| formula | theory | interfacial energy σ [J/m^2] |
|---|---|---|
| Pt₃Sn/AlP(001) interface | ML-r²SCAN | 0.0 |